Surrogate-model predictions

formula & space group & system & functional & result \\
\hline
monoclinic HfO2 & - & nearest-neighbor pair of indium substituting for hafnium and a Hf_O substitution & ML-estimated HSE06 & charge-conserving binding energy for Hf_O(-1) + In_Hf(-1) → Hf_O–In_Hf(-2) 0.9 eV \\
4H-SiC & P63mc & substitutional fluorine on the carbon sublattice beside boron replacing a silicon atom & surrogate HSE06 & charge-conserving binding energy for B_Si(-1) + F_C(+1) → B_Si–F_C(0) 1.64 eV \\
wurtzite AlN & P63mc & complex of substitutional sodium on the aluminum sublattice and a carbon atom at an interstitial site & ML-estimated HSE06 & binding energy for Na_Al(0) + C_i(+4) → Na_Al–C_i(+4) 2.31 eV \\
alpha-quartz SiO2 & P3221 & Na interstitial beside Nb in place of one Si atom & ML-HSE06 & defect-pair binding energy for Nb_Si(-1) + Na_i(-1) → Nb_Si–Na_i(-2) 0.47 eV \\